Within ML-HSE06, Co incorporated on the Ti sublattice in SrTiN$_2$ (space group P4/nmm) (remark: further charges may be stable) is found to have a transition level above valence band (0/-1) of 0.75 eV.

Within ML-HSE06, BiIn2PrK3Cl11 (space group Pmn2_1, No. 31) (remark: 4f levels left out) is found to have an estimated band gap of 3.08 eV.

Within ML-r2SCAN+rVV10, orthorhombic Zn$_2$SnO$_4$(010) [spinel (110)] on a CsCl-type TmTl(111) substrate (remark: this method failed a lab check) is found to have a work of separation of 4.08 J/m².

Within ML-r2SCAN+D3, melt-quenched amorphous Ga$_{0.54}$Te$_{0.16}$Se$_{0.3}$ (remark: a learned potential made the glass) is found to have an estimated gap without tail states of 1.69 eV.